# Estimates from a network trained on simulations for materials that may not exist (not simulated directly)

ML-r2SCAN run on a-Y19.5Si12.4Sc5.6O62.5 (remark: a learned potential made the glass) finished: predicted gap with tail states = 4.47 eV
ML-r2SCAN run on Nb5Si3O (space group P63/mcm), neutral vacancy on the Si sublattice, Si-rich limit finished: formation energy = 2.99 eV
ML-r2SCAN run on CrInTePd2Pt5 (space group Pmn21) finished: bulk modulus = 177 GPa
ML-r²SCAN+rVV10 run on Pm-3m BaNbO3(100) on P42/mnm IrO2(101) (remark: this method failed a lab check) finished: work of separation = 3.38 J/m²
ML-r²SCAN+rVV10 with HSE06 band edges run on cubic lithium bromide (100)/tetragonal Sm2O2Te(101) junction (remark: 4f levels left out) finished: valence offset (film less substrate) = -2.51 eV
ML-r²SCAN0 run on Cd2AlTaO6 (space group R-3) (remark: without LO-TO splitting) finished: highest zone-center phonon = 853 cm-1
ML-r²SCAN+rVV10 run on a-Ga13.3Ge9.2In8.5Sn5.9O63 (remark: a learned potential made the glass) finished: density = 5.67 g/cm³
ML-r2SCAN run on SbAu2Si2 (space group I4/mmm) finished: resistivity at 300 K = 20.1 μΩ cm
ML-r²SCAN with HSE06 band edges run on KLuPo2 (space group P63/mmc), Lu vacancy, in the growth that favours it most (remark: further charges may be stable) finished: formation energy with Fermi level in mid gap = 0.84 eV
ML-r²SCAN+rVV10 run on Sr2CaO3 (space group P-3m1) finished: bulk modulus = 103 GPa
ML-r²SCAN+rVV10 with HSE06 band edges run on monolayer ZrNCl on WSi2(110) (remark: this method failed a lab check) finished: electron barrier = 0.14 eV
ML-HSE06 with spin–orbit coupling run on interface of In0.875Al0.125P with In0.1875Ga0.8125As0.9375Sb0.0625 grown on In0.4375Al0.5625P(110) (remark: this method failed a lab check) finished: electron barrier from the first layer into the second = -0.15 eV
ML-PBEsol+U run on neodymium niobate (NdNbO4) (space group P41) finished: electronic permittivity = 4.90
ML-HSE06 run on Ac2ScInTeO9 (space group P-31c), (11-22) face, from the bulk band edges finished: ionization potential = 7.16 eV
ML-r2SCAN run on lanthanum (La) (space group Fm-3m), dilute-limit Co incorporation finished: heat of solution from its element = 0.84 eV
ML-r2SCAN run on Be3Zr on amorphous ZrO2 (remark: a learned potential made the glass) finished: unrelaxed work of separation = 3.68 J/m²
ML-r²SCAN with HSE06's shift run on amorphous N33As27Se40 (remark: a learned potential made the glass; this method failed a lab check) finished: predicted Tauc gap = 1.79 eV
ML-r²SCAN+rVV10 with HSE06 band edges run on fcc copper(111)/cubic ScPdSb(110) (remark: this method failed a lab check) finished: electron barrier = 0.39 eV
ML-HSE06 run on SnGe4O9 (space group C2) finished: electronic permittivity = 3.59
ML-r²SCAN+rVV10 with HSE06 band edges run on monolayer GeSe on Cr(110) (remark: this method failed a lab check) finished: electron barrier = 1.04 eV
ML-r²SCAN+rVV10 with HSE06 band edges run on platinum(111)/zinc oxide (10−10) (wurtzite type) finished: electron barrier = 0.72 eV
ML-r2SCAN run on Li3Cr2BiF12 (space group P-6m2), (0001) surface, from the bulk band edges finished: ionization potential = 6.84 eV
ML-r2SCAN run on MgRu2Ga (space group Fm-3m) finished: resistivity at 300 K = 13.8 μΩ cm
ML-r²SCAN+rVV10 with HSE06 band edges run on chalcopyrite copper indium telluride (103)/PrPdO3(110) [Pnma] junction (remark: 4f levels left out) finished: valence offset (film less substrate) = 0.79 eV
ML-r²SCAN on a learned potential's paths run on Y6TiS12 (space group C222), Y vacancy diffusion, ion charge: 3, path: the easiest finished: migration barrier = 1.39 eV
ML-r²SCAN+rVV10 run on AgMg2GaS4 (space group Pmn21), (210) face, from the bulk band edges finished: ionization potential = 6.37 eV
ML-r²SCAN+U run on iron borate (FeBO3) (space group R-3c), neutral vacancy on the O sublattice, O-rich limit finished: formation energy = 5.24 eV
ML-r²SCAN+rVV10 run on Ba2Zn2La2O (space group P63/mmc), La/Zn site exchange, charge: 0 finished: energy to exchange two nearby atoms = 2.09 eV
ML-HSE06 run on Pd5As3 (space group Pmm2) finished: predicted band gap = 0.00 eV
ML-r2SCAN run on Sr6Ag7O21 (space group R-3), neutral vacancy on the O sublattice, O-rich limit finished: formation energy = -0.32 eV
ML-r²SCAN+U+rVV10 run on CsWReO7 (space group Cmc21), (110) face finished: surface energy = 0.43 J/m2
ML-PBEsol+U run on Zn2V3O8 (space group P4332) (remark: without LO-TO splitting) finished: highest zone-center phonon = 767 cm-1